ML estimates for known or invented materials (not first-principles results).

With ML-r²SCAN+rVV10, we obtain for cesium sodium tantalum selenide (CsNa2TaSe4) (Ama2, No. 40) an electron effective mass m* of 1.74 m_e.
With an ML model of a dielectric-dependent hybrid + spin-orbit coupling, we obtain for the interface of β-Al0.5In0.5GaO3 with β-(Al0.375Ga0.625)2O3 grown on β-Al1.5Ga0.5O3(−201) (remark: this method failed a lab check) a valence band offset ΔEv (positive if lower in the second layer) of 0.61 eV.
Calculations on amorphous Ta75Nb19Y6 oxide with ML-r²SCAN+rVV10 (remark: a learned potential made the glass) yield a material density of 6.76 g/cc.
Calculations on a Nd-on-Pd substitution in palladium nitrate (P21/c, No. 14) with ML-DD-RSH-CAM (remark: further charges may be stable; 4f levels left out) yield a (+/0) donor level above the valence band of 3.17 eV.
Calculations on amorphous Hf60Zr31Sr9 oxide with ML-r²SCAN+rVV10 (remark: a learned potential made the glass) yield a Young's modulus of elasticity of 133 GPa.
With ML-r²SCAN, we obtain for the Ti-Ta-Ni compound Ti3TaNi2 (P4/mmm, No. 123) a bulk modulus B of 161 GPa.
With ML-HSE, we obtain for amorphous Sb64Sr36 oxide (remark: a learned potential made the glass) an estimated band gap including tail states of 3.86 eV.
With ML-r²SCAN, we obtain for the Pt-Zn-Al compound Pt9ZnAl2 (P-3, No. 147) a plasma frequency of 3.87 eV.
With ML-r²SCAN with HSE06 band edges, we obtain for the c-BN(110)–TaGe2 interface (remark: this method failed a lab check) an n-type barrier height of 2.80 eV.
Calculations on Ba8CaLa3Nb4O24 (Pm-3m, No. 221) with ML-r²SCAN yield a bulk modulus B of 125 GPa.
With ML-r²SCAN+U, we obtain for Ca2Fe3O8 (P-1) (at 300 K) a phonon thermal conductivity of the isotopically pure crystal of 6.8 W/m-K.
With ML-r²SCAN+rVV10, we obtain for KMgIF2 (Cmcm) an estimated band gap Eg of 4.31 eV.